Surrogate-model predictions

Compound  Method  Interface separation energy [J m⁻²]
rhombohedral indium fluoride (01$\bar{1}$2)/cubic rubidium iodide (110) junction  ML-r2SCAN+rVV10  0.65